{"compound": "Si0.446C0.243N0.311:H glass (26 at.% H, 2.171 g/cc)", "method": "ML-r2SCAN+rVV10", "remark": "a learned potential made the glass", "Young's modulus of elasticity [GPa]": 129}
{"compound": "amorphous Sb51In21Ge15Si13 oxide", "method": "ML-r2SCAN+rVV10", "remark": "a learned potential made the glass", "Young's modulus of elasticity [GPa]": 80}
{"compound": "Nb24Ca8O68 glass", "method": "ML-r2SCAN+rVV10", "remark": "a learned potential made the glass", "Young's modulus of elasticity [GPa]": 69}
{"compound": "amorphous Zr41Cu37Si22 oxide", "method": "ML-r2SCAN+rVV10", "remark": "a learned potential made the glass", "Young's modulus of elasticity [GPa]": 100}
{"compound": "non-crystalline copper-cobalt-zirconium-phosphorus (62 at.% Cu, 21 at.% Co, 7 at.% Zr and 10 at.% P)", "method": "ML-r²SCAN", "remark": "a learned potential made the glass; the modulus is about 15% above a fully relaxed glass's", "Young's modulus of elasticity [GPa]": 105}
{"compound": "amorphous P58B42 oxide", "method": "ML-r2SCAN+rVV10", "remark": "a learned potential made the glass", "Young's modulus of elasticity [GPa]": 50.2}
{"compound": "amorphous Mn78B14Y8", "method": "ML-r²SCAN", "remark": "a learned potential made the glass; the modulus is about 15% above a fully relaxed glass's", "Young's modulus of elasticity [GPa]": 98}
{"compound": "amorphous Ga28Zn22Sb3Se47", "method": "ML-r2SCAN+rVV10", "remark": "a learned potential made the glass", "Young's modulus of elasticity [GPa]": 47.7}
{"compound": "Al23.4Hf7.8Y5.1Sr2.7O61 glass", "method": "ML-r2SCAN+rVV10", "remark": "a learned potential made the glass", "Young's modulus of elasticity [GPa]": 130}
{"compound": "amorphous Si60Mg30Y10 oxynitride with 20% N", "method": "ML-r2SCAN+rVV10", "remark": "a learned potential made the glass", "Young's modulus of elasticity [GPa]": 114}
{"compound": "antimony-tellurium-selenium glass (31 at.% Sb, 16 at.% Te and 53 at.% Se)", "method": "ML-r2SCAN+rVV10", "remark": "a learned potential made the glass", "Young's modulus of elasticity [GPa]": 19.9}
{"compound": "germanium-arsenic-tellurium glass (13 at.% Ge, 15 at.% As and 72 at.% Te)", "method": "ML-r2SCAN+rVV10", "remark": "a learned potential made the glass", "Young's modulus of elasticity [GPa]": 19.4}
{"compound": "amorphous Al62Ti30La8 oxide", "method": "ML-r2SCAN+rVV10", "remark": "a learned potential made the glass", "Young's modulus of elasticity [GPa]": 136}
{"compound": "Si17.5La15.7Bi3.3O63.5 glass", "method": "ML-r2SCAN+rVV10", "remark": "a learned potential made the glass", "Young's modulus of elasticity [GPa]": 72}
{"compound": "amorphous C68B32 at 2.718 g/cm³", "method": "ML-r2SCAN+rVV10", "remark": "a learned potential made the glass", "Young's modulus of elasticity [GPa]": 437}
{"compound": "germanium-arsenic-sulfur glass (30 at.% Ge, 5 at.% As and 65 at.% S)", "method": "ML-r2SCAN+rVV10", "remark": "a learned potential made the glass", "Young's modulus of elasticity [GPa]": 15.5}
{"compound": "amorphous Fe46B47W7", "method": "ML-r²SCAN", "remark": "a learned potential made the glass; the modulus is about 15% above a fully relaxed glass's", "Young's modulus of elasticity [GPa]": 239}
{"compound": "La25.6Zn13Si3.4O58.1 glass", "method": "ML-r2SCAN+rVV10", "remark": "a learned potential made the glass", "Young's modulus of elasticity [GPa]": 79}
{"compound": "amorphous Ge27Se36Te28S9", "method": "ML-r2SCAN+rVV10", "remark": "a learned potential made the glass", "Young's modulus of elasticity [GPa]": 17.1}
{"compound": "Te21.5Nb7.7Hf2.9O67.9 glass", "method": "ML-r2SCAN+rVV10", "remark": "a learned potential made the glass", "Young's modulus of elasticity [GPa]": 56}
{"compound": "amorphous Cu97Al3 oxide", "method": "ML-r2SCAN+rVV10", "remark": "a learned potential made the glass", "Young's modulus of elasticity [GPa]": 73}
{"compound": "Si24.1Sr12Ba8.5O28.8N26.6 glass", "method": "ML-r2SCAN+rVV10", "remark": "a learned potential made the glass", "Young's modulus of elasticity [GPa]": 79}
{"compound": "Al29.8Sr7Si4.6O53.9N4.7 glass", "method": "ML-r2SCAN+rVV10", "remark": "a learned potential made the glass", "Young's modulus of elasticity [GPa]": 114}
{"compound": "Ba20.9Si12.1Al8.8O58.2 glass", "method": "ML-r2SCAN+rVV10", "remark": "a learned potential made the glass", "Young's modulus of elasticity [GPa]": 54}